These calculated values have been blurred a little, so none is exact

## zinc-blende GaP, vacancy on the Ga sublattice immediately neighbouring Te at a site normally held by P
approximate HSE06 results
remark: v_Ga can rearrange into a lower defect
binding energy (positive if they attract) (Fermi level at the conduction band's bottom): 2.11 eV

## orthorhombic Si2N2O, substitutional C on the N sublattice next to the O vacancy
approximate HSE06 results
transition level above valence band (0/-1): 2.56 eV

## BN in F-43m, H in interstitial configuration in the +1 charge state, zinc-blende
approximate r2SCAN results
migration barrier (in all three dimensions): 0.25 eV

## wurtzite GaN, C on Ga's site next to Li on Ga's site
approximate HSE06 results
remark: the host may rearrange around C_Ga–Li_Ga(+2)
binding energy for C_Ga(+2) + Li_Ga(0) → C_Ga–Li_Ga(+2): 1.51 eV

## bixbyite In2O3 in Ia-3, Hf on In's site next to Ti on In's site
approximate HSE06 results
binding energy for all-neutral constituents: -0.01 eV

## Si-I, nearest-neighbor pair of a C atom at an interstitial site and Ga substituting for Si
approximate HSE06 results
remark: the host may rearrange around Ga_Si–C_i(+1)
binding energy of the pair in charge state +1: 1.01 eV

## monoclinic Ga2O3, nearest-neighbor pair of a Sn_Ga substitution and substitutional Be on the Ga sublattice
approximate HSE06 results
(+1/0) level measured from the valence band maximum: 1.12 eV

## wurtzite AlN, nearest-neighbor pair of Si substituting for Al and Sc replacing an Al atom
approximate HSE06 results
binding energy (positive if they attract) (Fermi level at the conduction band's bottom): 0.68 eV

## InGaZnO4 in P2/m, complex of a Li_Zn substitution and Li at a Zn site, an ordered alloy
approximate HSE06 results
pair binding energy (Li_Zn(-1) + Li_Zn(0) → Li_Zn–Li_Zn(-1)): 0.26 eV

## α-quartz SiO2, one H atom in an interstitial position as a nearest neighbour of a single Hf atom replacing Si
approximate HSE06 results
CBM-referenced depth of ε(+1/-1): 2.63 eV

## beta-Si3N4 in P63/m, nearest-neighbour pair of a single H interstitial and a single Ge atom replacing Si
approximate HSE06 results
remark: some electrons of Ge_Si–H_i(-3) may be the host's own
-1/-3 level, VBM-referenced: 5.28 eV

## HfO2 in Pca21, substitutional Sc on the Hf sublattice next to Ta replacing a Hf atom
approximate HSE06 results
remark: some electrons of Sc_Hf–Ta_Hf(-4) may be the host's own; some electrons of Ta_Hf(-3) may be the host's own
stabilization energy of the pair in Sc_Hf(-1) + Ta_Hf(-3) → Sc_Hf–Ta_Hf(-4): -0.17 eV